All values below are estimates from a machine-learned model of what the named method would give, not calculations or measurements. Some random noise has been added.

Checked the ML-r2SCAN interfacial dopant segregation energy for Sb on a host lattice site in the interfacial region of Hf2Ga3 (relaxed from COD 1522706)/Si(110) (remark: an idealized interface) and got about -0.9 eV.
The interfacial segregation energy that ML-r2SCAN assigns to an extra Ni atom between lattice sites at the interface of LaGe (relaxed from COD 7222537) on Si(111) (remark: an idealized interface) is about -1.5 eV.
The segregation energy (best interface site versus semiconductor bulk, negative values favour pile-up) for Zr at an interstitial site placed at the IrO2-on-Si(110) interface (remark: an idealized interface), according to ML-r2SCAN, is -3.9 eV.
The table lists the ML-r2SCAN minimum segregation energy (interface minus semiconductor interior, at the most favourable site) for Ni at an interstitial site located at the Ge(001)/Sc boundary (remark: an idealized interface) as -1.7 eV.
For the segregation energy (dopant energy at the best interface site minus that inside the semiconductor) for Zn occupying one Si site at the interface between TaMoN and SiGe(110) (remark: an idealized interface), the ML-r2SCAN value is -0.4 eV.
Checked the ML-r2SCAN interfacial segregation energy (energy at the preferred interface site, taking the semiconductor interior as zero) for the Nb interstitial at an interface site in the Gd (hcp)/Si(001) stack (remark: an idealized interface) and got about -1.9 eV.
The ML-r2SCAN result for the interface segregation energy (lowest-energy interface site minus semiconductor bulk site) of Nb3Ge on Si(001) with Sb substituting for Si at the interface (remark: an idealized interface) is -1.4 eV.
